Estimated by a model fitted to DFT

estimated r²SCAN+rVV10 gives HfB12 (100) grown on Gd3NbO7 (010) (remark: this method failed a lab check: work of separation) an ideal work of separation (W_sep) of 1.27 J m⁻².
estimated r²SCAN+rVV10 predicts that LaH2 (110) grown on LaGaO3 (001) (remark: this method failed a lab check: work of separation) has an ideal work of separation (W_sep) of 1.4 J m⁻².
estimated r²SCAN+rVV10 gives Cu (111) grown on NbBO4 (110) (remark: this method failed a lab check: work of separation) an ideal work of separation (W_sep) of 0.95 J m⁻².
estimated r²SCAN+rVV10 gives Fe (110) grown on RuAl2 (111) (remark: this method failed a lab check: work of separation) an ideal work of separation (W_sep) of 3.15 J m⁻².
estimated r²SCAN+rVV10 predicts that P63/mmc Ru(10-11) on F-43m NiMnSb(111) has an ideal work of separation (W_sep) of 4.27 J m⁻².
estimated r²SCAN+rVV10 gives ZrSiS (001) grown on TbHg (110) an ideal work of separation (W_sep) of 1.52 J m⁻².
estimated r²SCAN+rVV10 gives cubic La (100) grown on Hf3Te2 (001) an ideal work of separation (W_sep) of 1.53 J m⁻².
estimated r²SCAN+rVV10 gives InBi (102) grown on CdAs2 (110) (remark: this method failed a lab check: work of separation) an ideal work of separation (W_sep) of 0.9 J m⁻².
estimated r²SCAN+rVV10 predicts that Pnnm OsP2(101) on Fm-3m GeTe(100) has an ideal work of separation (W_sep) of 1.69 J m⁻².
estimated r²SCAN+rVV10 gives P6/mmm La10Si8O3(10-10) on R-3c ZnCO3(10-14) (remark: this method failed a lab check: work of separation) an ideal work of separation (W_sep) of 1.19 J m⁻².
estimated r²SCAN+rVV10 gives Fm-3m Al(100) on Pm-3m Rb3AuO(100) (remark: this method failed a lab check: work of separation) an ideal work of separation (W_sep) of 0.94 J m⁻².
estimated r²SCAN+rVV10 predicts that Pd7Se2 (100) grown on TlI (010) (remark: this method failed a lab check: work of separation) has an ideal work of separation (W_sep) of 0.89 J m⁻².
estimated r²SCAN+rVV10 gives Fd-3m YPt2(100) on P-43m Cu3NbS4(100) (remark: this method failed a lab check: work of separation) an ideal work of separation (W_sep) of 2.03 J m⁻².
estimated r²SCAN+rVV10 predicts that YB2 (11-20) grown on Ba2CaWO6 (110) (remark: this method failed a lab check: work of separation) has an ideal work of separation (W_sep) of 1.7 J m⁻².
estimated r²SCAN+rVV10 predicts that tetragonal YSi2 (001) grown on Nb4AlC3 (0001) has an ideal work of separation (W_sep) of 4.05 J m⁻².
estimated r²SCAN+rVV10 gives BaNbO3 (100) grown on ThNi2 (10-11) an ideal work of separation (W_sep) of 2.05 J m⁻².
estimated r²SCAN+rVV10 predicts that Ti5Si3 (10-10) grown on InTe (110) has an ideal work of separation (W_sep) of 2.2 J m⁻².
estimated r²SCAN+rVV10 gives Na (110) grown on ThRh3 (100) an ideal work of separation (W_sep) of 1.7 J m⁻².
estimated r²SCAN+rVV10 predicts that Zr3O (11-23) grown on MoSe2 (0001) (remark: this method failed a lab check: work of separation) has an ideal work of separation (W_sep) of 1.46 J m⁻².
estimated r²SCAN+rVV10 gives K2PtCl6 (100) grown on B (01-12) an ideal work of separation (W_sep) of 1.15 J m⁻².
estimated r²SCAN+rVV10 gives Hf5Ge3 (10-10) grown on HfGeTe4 (010) (remark: this method failed a lab check: work of separation) an ideal work of separation (W_sep) of 1.76 J m⁻².
estimated r²SCAN+rVV10 gives Sn (110) grown on TiB2 (10-11) an ideal work of separation (W_sep) of 1.99 J m⁻².
estimated r²SCAN+rVV10 predicts that Ti (0001) grown on PtGe2 (110) has an ideal work of separation (W_sep) of 3.46 J m⁻².
estimated r²SCAN+rVV10 gives Fm-3m CeO2(110) on I4/mmm Ba2ZrO4(001) an ideal work of separation (W_sep) of 0.86 J m⁻².
estimated r²SCAN+rVV10 gives CaMoO4 (112) grown on RbLuO2 (10-14) an ideal work of separation (W_sep) of 0.87 J m⁻².
estimated r²SCAN+rVV10 predicts that LaGa2 (0001) grown on PbSe (111) (remark: this method failed a lab check: work of separation) has an ideal work of separation (W_sep) of 1.94 J m⁻².
estimated r²SCAN+rVV10 gives P63/mmc Ti2AlC(0001) on F-43m BP(111)A (remark: this method failed a lab check: work of separation) an ideal work of separation (W_sep) of 5.04 J m⁻².
estimated r²SCAN+rVV10 gives Li3N (10-10) grown on Tb2O2Te (102) an ideal work of separation (W_sep) of 1.26 J m⁻².
estimated r²SCAN+rVV10 predicts that orthorhombic perovskite BaTiO3 (100) grown on Pb2ZrTiO6 (110) [perovskite (100)] has an ideal work of separation (W_sep) of 2.53 J m⁻².
estimated r²SCAN+rVV10 gives Im-3m Cr(110) on Pnma Ir2Si(100) an ideal work of separation (W_sep) of 4.71 J m⁻².
estimated r²SCAN+rVV10 gives Pb (111) grown on Au (100) an ideal work of separation (W_sep) of 1.92 J m⁻².
estimated r²SCAN+rVV10 predicts that P63/mmc Ru(10-11) on R-3m RbHoSe2(0001) (remark: this method failed a lab check: work of separation) has an ideal work of separation (W_sep) of 0.46 J m⁻².